Learned estimates of DFT results for real and hypothetical materials (not calculations):

ML-r²SCAN run on SmRh2Sn4 (No. 62) finished: interband ε2 (0.75 eV) = 34
ML-r²SCAN run on InMnAl (P-62m) finished: interband ε2 (0.75 eV) = 62